Machine-learning estimates

When cubic BaO4Rb2Si (space group P213) is calculated with ML-r²SCAN, the ε∞ is 2.8. When triclinic Cl8H2KPu (space group P-1) is calculated with ML-r2SCAN+rVV10, the hole effective mass is 9 mₑ. When the GaP0.5As0.5/In0.0625Ga0.9375As0.4375P0.5625 interface, strained to Ge (110) is calculated with ML-HSE06 + spin-orbit coupling (remark: this method failed a lab check), the valence band offset (GaAs0.5P0.5 relative to In0.0625Ga0.9375As0.4375P0.5625) is 0.0 eV. We ran ML-r2SCAN+rVV10 on La2YInN (space group P4/mmm) and found that its B0 is 78 GPa. When orthorhombic AsLiO4Rb2 (space group Cmc21) is calculated with ML-HSE06, the ε∞ is 2.5. When triclinic C12H18N2Zn (space group P-1) is calculated with ML-HSE06, the ε∞ is 2.7. We ran ML-r²SCAN on the (051) facet of orthorhombic dizirconium silicide (space group Immm) and found that its vacuum work function is 3.8 eV. When monoclinic Br2Cl4Ge3 (space group C2/m) is calculated with ML-r2SCAN+rVV10, the formation energy per atom is -0.8 eV atom⁻¹.